Estimates, from a fitted model

ML-estimated band gap [electron-volts]:
Tm2Pb2O7 = 2.8
In0.12B0.88N = 4.2
Cl0.9F0.1S = 3.2
CoC2(OP)2 = 2.3
Pb0.92Ba0.08O2 = 1.8
Gd0.8La0.2CrO3 = 3.1
technetium triiodide = 0.9
LaDy3S5.85Se0.15 = 2.3